Approximate values from a learned model for real and hypothetical materials (not calculations):

- orthorhombic TiFeSi (titanium iron silicide) in Pnma, (112) surface: ML-RPBE adsorption energy of N by RPBE -1.23 eV
- Cu2Mo3O8 in P63mc, (10-10) surface: ML-r²SCAN+U ionization potential 5.31 eV
- hexagonal HfS2 (hafnium sulfide) in P-62m, vacancy-mediated sulfur self-diffusion, ion charge: -2, path: the easiest: ML-r²SCAN+rVV10 on a learned potential's paths migration barrier 1.46 eV
- amorphous B0.37C0.27N0.31H0.05 (ρ = 2.029 g/cm³): ML-r²SCAN+rVV10 (remark: a learned potential made the glass) formation energy -0.39 eV/atom
- LaRh3SiB in C2/m, neutral B vacancy, B-rich: ML-r2SCAN formation energy 1.21 eV
- orthorhombic AgYSrSe2S in Cmcm, (001) surface, from the bulk band edges: ML-r²SCAN+rVV10 ionization potential 4.97 eV
- monoclinic AsV3O9 in C2/c: ML-r²SCAN+U predicted band gap 2.34 eV
- triclinic TaZnO3F in P-1, Li_Zn defect: ML-r²SCAN with HSE06 band edges (remark: further charges may be stable) transition level above valence band (0/-1) 1.29 eV
- cubic MgZn4Nb intermetallic in F-43m: ML-r2SCAN plasma frequency 3.84 eV
- monoclinic Al2Hf2O7 (aluminum hafnium oxide) in C2/c, temperature: 300: ML-r2SCAN mean lattice thermal conductivity with one isotope of each element at 300 K by the Boltzmann equation in r2SCAN 8.0 W/(m K)
- tetragonal ScPd2Pt5 intermetallic in I4/mmm, Pd and Pt on each other's sites, charge: 0: ML-r2SCAN energy to exchange two nearby atoms 0.03 eV
- MgPtIn in Pnma, (203) surface: ML-r2SCAN work function 4.02 eV
- K4LiU3O12 in R3c: ML-r2SCAN formation energy -2.86 eV/atom
- rhombohedral CeSbN3 in R3m: ML-r2SCAN predicted band gap 1.27 eV
- InGaP2(001)/InBi interface: ML-r2SCAN interface energy 0.47 J/m²
- orthorhombic Lu2S3 (lutetium sulfide) in Fddd, (103) surface: ML-r2SCAN surface energy 0.62 J/m2
- β-Al0.25In0.5Ga1.25O3/β-AlxIn1−xGaO3 (x = 0.5) heterojunction grown on β-Al0.25Y0.25Ga1.5O3(−201): an ML model of a dielectric-dependent hybrid with spin–orbit coupling (remark: this method failed a lab check) electron barrier from the first layer into the second 0.15 eV
- orthorhombic LiBiS2 (lithium bismuth sulfide) in Pnnm: ML-HSE06 with spin-orbit coupling where it matters, over all directions electron effective mass 0.32 m_e
- orthorhombic Na4CaPd intermetallic in Cmcm: ML-r2SCAN plasma frequency 4.07 eV
- NiInSe2 in I-42d: ML-PBEsol resistivity at 300 K 64 μΩ cm
- Nb3Cu electrode on amorphous Al2O3, interfacial oxygen 4.5 nm⁻²: ML-r2SCAN (remark: a learned potential made the glass; this method failed a lab check) effective work function 4.27 eV
- cubic SiW7 in Im-3m, (321) surface: ML-r2SCAN surface energy 3.38 J/m2
- ZnS(110)/YAs interface: ML-r²SCAN with HSE06 band edges (remark: this method failed a lab check) electron barrier 1.20 eV
- trigonal MoFe3Sn2C2 (molybdenum iron tin carbide) in P3m1: ML-r2SCAN plasma frequency 3.22 eV